Estimates, from a fitted model

# ML-estimated lattice constant a [Å]; ML-estimated total thermal conductivity [W/(m K)]
LuPdBi2 [P4/nmm] = 4.350, 15
HoNC2 [Fm-3m] = 5.482, 17
Ba2.95Sr0.05AsSi23 [Pm-3n] = 10.64, 6.6
K3FeF6 [I41/a] = 8.46, 2.1
KScFe4O8 [F-43m] = 7.45, 4.6
ordered Ce2Si0.5Sn0.5 [F-43m] = 8.38, 1.0
YMn2.06Zn12.23Ga0.0771Al7.6329 [Fd-3m] = 11.69, 18
chalcopyrite BeGeP2 = 5.235, 53
Ti3.5427Nb1.5183Ge2.477Al0.462 [P63/mcm] = 7.42, 7.2
Br0.08Mg1.92P0.72Pd5B2 [P4/mbm] = 9.20, 24
La5YIr [P4/mmm] = 10.33, 0.67
SnPt5Sb [P4/mmm] = 4.040, 13
Ca3.3Sm0.7Bi3 [I-43d] = 9.77, 1.0
Na6P6Mn5O18 [P-3c1] = 8.28, 2.1
Ag3As [P63/mmc] = 5.235, 21
ZnPt0.38Ti0.62F6 [R-3] = 5.740, 1.8
GdSnRu [P63mc] = 6.35, 6.2
RbLuTe4 [P4/nbm] = 7.00, 0.9
ZnNaSn [P63mc] = 4.656, 17
CaAlGeH [P3m1] = 4.111, 4.5
DyNi6Ge4 [P-6m2] = 6.79, 12
ReTe3 [P63/mcm] = 7.97, 5.2
Ba3Ta2Cd0.5Ni0.5O9 [P-3m1] = 5.744, 2.0
NaTi18C14O40 [P-6m2] = 7.39, 4.0